# Values estimated by a neural network for real and hypothetical materials (not simulated directly)

compound, method, remark, mean bond length [Å]
amorphous Si36Al31B25P8 oxide, ML-r²SCAN+rVV10, a learned potential made the glass, 1.613
amorphous 35.1B2O3-58.1TiO2-6.8ZrO2 (mol%), ML-r²SCAN+rVV10, a learned potential made the glass, 1.732